Note: every value here is a machine-learned estimate of the named method's result; none was calculated or measured. Some random noise has been added.

For the Cr(110)/wurtzite-type ZnO(10-10) stack with N at a coverage of 0.88 ML between the layers (remark: not checked against measurements), surrogate r2SCAN gives the work of separation as 0.75 J/m².
Applied to RuAl(110) bonded to In2O3(110) (bixbyite structure) with an amount of Cr equivalent to 2/3 ML in between (remark: not checked against measurements), surrogate r2SCAN gives the interfacial work of separation as about 3.1 J/m².
Turning to the NiAl(110)/rhenium diboride-type ReB2(11-20) stack with C at a dose of 6.7e14 cm^-2 between the layers (remark: not checked against measurements), the surrogate r2SCAN work of separation (relaxed separated slabs minus the joined interface, per unit area, with the impurity on its preferred side) amounts to 2.6 J/m2.
Based on surrogate r2SCAN+rVV10, the work of separation (relaxed, with the impurity staying on whichever surface gives the lower energy) for the interface between Ru(0001) and MgO(110) (rock salt structure) containing 9.6 atoms/nm² of Al (remark: this method failed a lab check: a work of adhesion's change between two substrates) is estimated at 2.79 J/m².
The surrogate r2SCAN+rVV10 work of separation for rock salt-type HfN(001) coated with Cu(111), with Zr at an areal density of 3.9 nm^-2 at the boundary (remark: this method has passed no lab check, and failed one on pairs that react) is 3.50 J/m².
